ML estimates for possibly hypothetical materials.

Formula  Theory  Remark  Result
Pm-3m SrTiO3(110) on Pa-3 PtP2(100)  ML-r²SCAN+rVV10 with HSE06 band edges  -  valence offset (film less substrate) -2.55 eV
bilayer NbRhPt4  ML-r²SCAN+rVV10  this method failed a lab check  work of separation 0.445 J/m²
TiCu2Al on Ge(111)  ML-r²SCAN with HSE06 band edges  this method failed a lab check  electron barrier 0.40 eV
monolayer ZrS3 on W(111)  ML-r²SCAN+rVV10 with HSE06 band edges  this method failed a lab check  electron barrier 0.01 eV